Estimates from a network trained on simulations for materials that may not exist:

crystal & symmetry & functional & remark & result \\
\hline
amorphous Ge19Sb29Te52 & - & ML-r2SCAN+D3 & a learned potential made the glass & predicted bandgap without tail states 0.94 eV \\
Na$_6$Y$_3$PuAu$_2$O$_{18}$ & Fm-3m, #225 & ML-r²SCAN & - & E$_f$ -1.96 eV per atom \\
PaAl$_3$Fe$_2$ & P6/mmm, #191 & ML-r²SCAN & - & shear modulus 74 GPa \\
Al$_{0.375}$Ga$_{0.625}$As$_{0.1875}$Sb$_{0.8125}$/AlSb heterojunction (substrate: AlAs$_{0.1875}$Sb$_{0.8125}$(110)) & - & ML-HSE06 + SOC & this method failed a lab check & ΔE$_c$ (AlSb relative to Al$_{0.375}$Ga$_{0.625}$As$_{0.1875}$Sb$_{0.8125}$) 0.21 eV \\